formula; space group; theory; R at λ = 550 nm [%]
Rb6PdSn2; R-3m; ML-r²SCAN; 34.9
Zn2Pd9Ti; P4/mmm; ML-r²SCAN; 66.3
Ni6Ge2Si; P-62m; ML-r²SCAN; 56.4
Sb2Pt3Si5; Ibam; ML-r²SCAN; 49.1